{"formula": "TiPdO4", "sg": "P2/c", "case": "titanium on the palladium site", "xc": "ML-HSE06", "remark": "further charges may be stable", "trap level E_t − E_v (0/−1) [eV]": 2.0}
{"formula": "SrI2 (strontium iodide)", "sg": "I4/mmm", "case": "(001) facet, from the bulk band edges", "xc": "ML-HSE06", "ionization potential [eV]": 7.1}
{"formula": "Al4InSb5", "sg": "Imm2", "case": "zirconium substituting for indium, growth conditions most conducive to defect formation", "xc": "ML-r²SCAN+rVV10 with HSE06 band edges", "remark": "further charges may be stable", "formation energy with the Fermi level at midgap [eV]": 2.1}
{"formula": "alpha-lanthanum sesquisulfide", "case": "(011) facet, from the bulk band edges", "xc": "ML-HSE06", "ionization potential [eV]": 5.1}
{"formula": "Sr2OTe", "sg": "P2/m", "xc": "ML-r2SCAN", "r2SCAN-BTE orientationally averaged lattice thermal conductivity at 300 K in the isotopically pure limit [W/m·K]": 2.8}
{"formula": "C21H17ClSeN3O2", "sg": "P1", "xc": "ML-HSE06", "estimated energy gap [eV]": 2.4}
{"formula": "Hf2Si on ZnO(10-10)", "xc": "ML-r²SCAN with HSE06 band edges", "remark": "this method failed a lab check", "E_c − E_F at the interface [eV]": -0.3}
{"formula": "RbCl(100) (Fm-3m) deposited on InAs(110) (F-43m)", "xc": "ML-r²SCAN+rVV10", "remark": "this method failed a lab check", "ideal work of separation [J m⁻²]": 0.2}
{"formula": "Y7ZnSi4Ni6Pd5", "sg": "P-6m2", "xc": "ML-r2SCAN", "compression modulus [GPa]": 117}
{"formula": "V3B2 on InAs(110)", "xc": "ML-r2SCAN", "interfacial energy σ [J m⁻²]": 1.5}
{"formula": "glassy Si0.86Sc0.14O1.07N0.57", "xc": "an ML model of a learned potential", "mass per unit volume [g/cm^3]": 2.7}
{"formula": "glassy Y2O3-SiO2-Al2O3 (42.5 mol% SiO2 and 6.3 mol% Al2O3, balance Y2O3)", "xc": "ML-r²SCAN with HSE06's shift", "remark": "a learned potential made the glass; this method failed a lab check", "estimated Tauc gap [eV]": 5.9}
{"formula": "Sc4Y7SbN12", "sg": "P3m1", "xc": "ML-r2SCAN", "compression modulus [GPa]": 166}
{"formula": "Ir(110) (Fm-3m) on a Sr3SiO(010) (Pnma) substrate", "xc": "ML-r²SCAN+rVV10 with HSE06 band edges", "remark": "this method failed a lab check", "E_c − E_F at the interface [eV]": 0.9}
{"formula": "RbMn2NbS4", "sg": "Ama2", "case": "(110) surface", "xc": "ML-r2SCAN", "E_surf [J m⁻²]": 0.3}
{"formula": "Mg6Ga6Se3S11", "sg": "Cm", "case": "neutral S vacancy, S-rich", "xc": "ML-r²SCAN+rVV10", "defect formation enthalpy ΔH_f [eV]": 2.7}
{"formula": "interface of Al0.5625Ga0.4375As0.625Sb0.375 with In0.4375Al0.375Ga0.1875As0.75Sb0.25, pseudomorphic on In0.75Ga0.25As0.9375Sb0.0625(001)", "xc": "ML-HSE06 with spin–orbit coupling", "remark": "this method failed a lab check", "conduction band offset E_c(In0.4375Al0.375Ga0.1875As0.75Sb0.25) − E_c(Al0.5625Ga0.4375As0.625Sb0.375) [eV]": -0.4}
{"formula": "Al5S8", "sg": "F-43m", "xc": "ML-r2SCAN", "formation energy [eV/atom]": -1.1}
{"formula": "amorphous ZrO2 with a PtSb overlayer", "xc": "ML-r2SCAN", "remark": "a learned potential made the glass; this method failed a lab check", "EWF [eV]": 4.7}
{"formula": "CaBi2/GaN(0001) stack", "xc": "ML-r²SCAN with HSE06 band edges", "remark": "this method failed a lab check", "E_c − E_F at the interface [eV]": 0.8}
{"formula": "interface of Ge with SiGe (Ge content 59.375%), pseudomorphic on Si0.75Ge0.25(001)", "xc": "ML-HSE06 with spin–orbit coupling", "remark": "this method failed a lab check", "valence band offset E_v(Ge) − E_v(Si0.40625Ge0.59375) [eV]": 0.4}
{"formula": "Pt5RuNi6", "sg": "Pmmm", "case": "(001) facet", "xc": "ML-r2SCAN", "work function φ [eV]": 4.9}
{"formula": "Sb2SiTe4", "sg": "R-3m", "case": "(0001) facet", "xc": "ML-r²SCAN+rVV10", "ionization potential [eV]": 4.7}
{"formula": "InScTe3", "sg": "Cmc21", "case": "magnesium substituting for scandium", "xc": "ML-r²SCAN+rVV10 with HSE06 band edges", "remark": "further charges may be stable", "trap level E_t − E_v (0/−1) [eV]": 0.0}